| Compound | Space group | Theory | ħω of the lowest plasmon [eV] |
|---|---|---|---|
| Ta-In compound Ta₂In₃ | P321 | ML-r2SCAN | 14.4 |
| La-Hf-Pt compound LaHf₃Pt₂ | Pmc2₁ | ML-r2SCAN | 13.7 |
| Sc-Ag-Al compound Sc₆AgAl₂ | P4₂/mnm | ML-r2SCAN | 13.1 |
| Y3RuPd2Sn3 | P-62m | ML-r2SCAN | 14.2 |
| cobalt palladium arsenide (CoPd₃As₈) | R3̄ | ML-r2SCAN | 19.2 |
| Pd2PtP | Immm | ML-r2SCAN | 18.6 |
| Ti₄AuGe₂Bi | P6̄m2 | ML-r2SCAN | 16.2 |
| La-Pd-Pt compound LaPdPt | Cmcm | ML-r2SCAN | 10.7 |
| Sr4Si4SbRh9 | R3 | ML-r2SCAN | 13.6 |
| Hf3Ir2Au | P21/m | ML-r2SCAN | 14.2 |
| Sc₄PdC₂Pb | P6̄m2 | ML-r2SCAN | 12.0 |
| Ni-Co compound NiCo₇ | Fm3̄m | ML-r2SCAN | 11.2 |